- AgH9C9N10O7 (space group #99): ML-DFT-HSE06 electronic part of the relative permittivity (εel) 2.72
- NaSr2IO6 (space group #225): ML-DFT-r2SCAN electronic part of the relative permittivity (εel) 3.20
- RbSm2AgS4 (space group Cmcm): ML-DFT-r2SCAN electronic part of the relative permittivity (εel) 5.63
- BeGa6Cu2SiSe11 (space group #1): ML-DFT-r2SCAN electronic part of the relative permittivity (εel) 7.97
- Ba7PbAl16O32 (space group #143): ML-r2SCAN0 electronic part of the relative permittivity (εel) 2.77
- Mg2PbO4 (space group #55): ML-DFT-r2SCAN r2SCAN electronic dielectric constant 4.23
- Sb4Se5S (space group #14): ML-HSE06, on the structure from r2SCAN electronic contribution to the relative permittivity at the HSE06 level 12.4
- ZrTiPO5 (space group Pbcm): ML-DFT-r2SCAN electronic part of the relative permittivity (εel) 4.70
- lanthanum orthotellurate (space group #19): ML-DFT-r2SCAN electronic part of the relative permittivity (εel) 3.87
- Eu3P6O6N8 (space group P-3): ML-DFT-r2SCAN electronic part of the relative permittivity (εel) 4.00
- Fr3Ti2Br9 (space group Cmc21): ML-r2SCAN+U+rVV10 and HSE06 electronic part of the relative permittivity (εel) 3.42
- Cs3Li2MgPSeS (space group #31): ML-DFT-HSE06 electronic part of the relative permittivity (εel) 4.43
- Er3CuSnS7 (space group #173): ML-DFT-r2SCAN electronic part of the relative permittivity (εel) 7.08
- C4H6CoO6 (space group P21/c): ML-DFT-HSE06 electronic part of the relative permittivity (εel) 2.55
- Cs3Zn2PaO6 (space group #164): ML-DFT-r2SCAN electronic part of the relative permittivity (εel) 3.54
- CoMoTeO6 (space group P21212): ML-DFT-HSE06 electronic part of the relative permittivity (εel) 4.46
- GdMg2Al3C6 (space group #160): ML-DFT-HSE06 electronic part of the relative permittivity (εel) 8.7
- La2Y4Cu6O15 (space group #3): ML-DFT-r2SCAN electronic part of the relative permittivity (εel) 6.18
- Ba2GeSb2 (space group Cmc21): ML-r2SCAN and r2SCAN+rVV10 electronic part of the relative permittivity (εel) 12.7
- Nd2Cu2O5 (space group Pna21): ML-DFT-HSE06 electronic part of the relative permittivity (εel) 4.42
- GaFeF6 (space group R-3): ML-HSE06, on the structure from r2SCAN+U electronic part of the relative permittivity (εel) 2.36
- HgBe4Te5 (space group #156): ML-DFT-HSE06 electronic part of the relative permittivity (εel) 7.46
- ZnGa2TiN4 (space group #156): ML-DFT-r2SCAN r2SCAN electronic dielectric constant 7.62
- Pb2ZnO3 (space group Pnma): ML-DFT-r2SCAN r2SCAN electronic dielectric constant 5.62